# Output of a DFT surrogate for real and hypothetical materials

monoclinic PdMnK6Br10 (space group P2_1, no. 4) / ML-HSE / predicted band gap: 1.95 eV
cubic SnCoHfLi (space group F-43m, no. 216) / ML-HSE / predicted band gap: 1.60 eV
orthorhombic MnKGe6As6 (space group Pnma, no. 62) / ML-DD-RSH-CAM with spin-orbit coupling / predicted band gap: 0.95 eV
orthorhombic SnEu2S4 (space group Pbam, no. 55) / ML-HSE / predicted band gap: 0.03 eV
monoclinic AuCuO2 (space group P2_1/c, no. 14) / ML-HSE / predicted band gap: 1.60 eV
tetragonal NbNa2CsTe4 (space group I-42m, no. 121) / ML-HSE / predicted band gap: 1.62 eV
tetragonal GaAl2As3 (space group P4/m, no. 83) / ML-HSE / predicted band gap: 1.86 eV
triclinic Sc4Cs4SbAs7S28 (space group P1, no. 1) / ML-HSEsol / predicted band gap: 2.58 eV